crystal; functional; remark; electron barrier [eV]
amorphous Ga0.5Ta0.5O1.45N0.36–GaN interface; ML-r²SCAN with hybrid band edges; "a learned potential made the glass; this method failed a lab check"; 1.18